orthorhombic perovskite-structured calcium titanate (001) with a rhenium(0001) overlayer by ML-r2SCAN+rVV10 (remark: this method failed a lab check) → interface separation energy 1.49 J m-2
zircon-structured yttrium phosphate (100) with a potassium(110) overlayer by ML-r2SCAN+rVV10 (remark: this method failed a lab check) → interface separation energy 0.46 J m-2
CuZn(110) on NaF(110) (rock salt structure) by ML-r2SCAN+rVV10 (remark: this method failed a lab check) → interface separation energy 0.55 J m-2
lithiophosphate-structured lithium phosphate (010) with a Cu₃Au(111) overlayer by ML-r2SCAN+rVV10 (remark: this method failed a lab check) → interface separation energy 0.58 J m-2
carbon(110) (diamond type) with a cobalt(0001) overlayer by ML-r2SCAN+rVV10 (remark: this method failed a lab check) → interface separation energy 4.70 J m-2
V(110) on Ta-ended TaB2(0001) (aluminium diboride structure) by ML-r2SCAN+rVV10 (remark: this method failed a lab check) → interface separation energy 5.53 J m-2
wurtzite-structured zinc oxide (11−20) with a tin(100) overlayer by ML-r2SCAN+rVV10 (remark: this method failed a lab check) → interface separation energy 0.84 J m-2
Zr-terminated aluminium diboride-structured zirconium diboride (0001) with an iron(110) overlayer by ML-r2SCAN+rVV10 (remark: this method failed a lab check) → interface separation energy 4.57 J m-2
Fe(110) on TiSi2(010) (C49 structure) by ML-r2SCAN+rVV10 (remark: this method failed a lab check) → interface separation energy 3.92 J m-2
monoclinic tungsten trioxide-structured tungsten trioxide (−101) with a cobalt aluminide (110) overlayer by ML-r2SCAN+rVV10 (remark: this method failed a lab check) → interface separation energy 0.92 J m-2
orthorhombic perovskite-structured sodium tantalate (001) with a silver(001) overlayer by ML-r2SCAN+rVV10 (remark: this method failed a lab check) → interface separation energy 0.63 J m-2
Mo-terminated rhombohedral MoB2-structured molybdenum diboride (0001) with a chromium(110) overlayer by ML-r2SCAN+rVV10 (remark: this method failed a lab check) → interface separation energy 4.89 J m-2
molybdenum disilicide-structured tungsten disilicide (101) with an yttrium(0001) overlayer by ML-r2SCAN+rVV10 (remark: this method failed a lab check) → interface separation energy 3.57 J m-2
Cu(001) on ZnTiO3(0001) (ilmenite structure) by ML-r2SCAN+rVV10 (remark: this method failed a lab check) → interface separation energy 1.19 J m-2
molybdenum disilicide-structured molybdenum disilicide (001) with a Pt₃Sn(111) overlayer by ML-r2SCAN+rVV10 (remark: this method failed a lab check) → interface separation energy 3.53 J m-2
δ-MoN-structured molybdenum mononitride (10−11) with a titanium nitride (001) overlayer by ML-r2SCAN+rVV10 (remark: this method failed a lab check) → interface separation energy 2.84 J m-2
VSi-terminated A15-structured trivanadium silicide (001) with a cobalt(0001) overlayer by ML-r2SCAN+rVV10 (remark: this method failed a lab check) → interface separation energy 4.42 J m-2
rock salt-structured hafnium carbide (110) with an iridium(111) overlayer by ML-r2SCAN+rVV10 (remark: this method failed a lab check) → interface separation energy 5.10 J m-2
litharge-structured lead(II) oxide (001) with a nickel(001) overlayer by ML-r2SCAN+rVV10 (remark: this method failed a lab check) → interface separation energy 1.09 J m-2
wolframite-structured magnesium tungstate (−111) with a chromium(110) overlayer by ML-r2SCAN+rVV10 (remark: this method failed a lab check) → interface separation energy 1.79 J m-2
V-terminated cubic perovskite-structured SrVO₃(001) with a hafnium(0001) overlayer by ML-r2SCAN+rVV10 (remark: this method failed a lab check) → interface separation energy 4.21 J m-2
C40-structured tantalum disilicide (10−11) with a rhodium(001) overlayer by ML-r2SCAN+rVV10 (remark: this method failed a lab check) → interface separation energy 5.10 J m-2
TiN(001) on LaGaO3(100) (orthorhombic perovskite structure) by ML-r2SCAN+rVV10 (remark: this method failed a lab check) → interface separation energy 1.55 J m-2
Sn-terminated orthorhombic perovskite-structured strontium stannate (010) with an AgMg(110) overlayer by ML-r2SCAN+rVV10 (remark: this method failed a lab check) → interface separation energy 1.97 J m-2